Machine-learning estimates, not calculations

1. wurtzite AlN [P63mc, No. 186], defect pair of potassium replacing aluminum and rhenium replacing aluminum (KAl–ReAl): ML-predicted HSE06 hybrid DFT (remark: shallow levels aren't counted) charge-state transition level (2−/−) referenced to the VBM 4.31 eV
2. wurtzite GaN, defect pair of a missing gallium atom and a copper interstitial (V_Ga–Cu_i): ML-HSE06 hybrid DFT pairing energy (positive = bound) for V_Ga^{•} + Cu_i^{•} → (V_Ga–Cu_i)^{••} 2.03 eV
3. beta-Ga2O3, defect pair of aluminum replacing gallium and carbon replacing gallium (AlGa–CGa): ML-HSE06 hybrid DFT pairing energy (positive = bound) for Al_Ga^{×} + C_Ga^{••} → (Al_Ga–C_Ga)^{••} 0.06 eV
4. zinc blende GaAs [F-43m, No. 216], defect pair of indium replacing gallium and titanium replacing gallium (InGa–TiGa): surrogate HSE06 hybrid DFT pairing energy (positive = bound) for neutral defects 0.02 eV